# Predictions of a model fitted to DFT for known or invented materials (not first-principles results)

We ran an ML model of the study of a defect (r²SCAN+rVV10, against HSE06's band edges) on the point defect Co_Ge in triclinic Ge4SeS3 (space group P-1) (remark: further charges may be stable) and found that its ΔE_f of the defect at midgap under optimal growth conditions for its formation is 1.3 eV.

We ran ML-r²SCAN with HSE06 band edges on the point defect La_Ba in orthorhombic Ba2CrSe4 (space group Pnma) (defect formation energy minimized over growth conditions) (remark: further charges may be stable) and found that its ΔH_f (E_F = E_VBM + E_g/2) is 0.4 eV.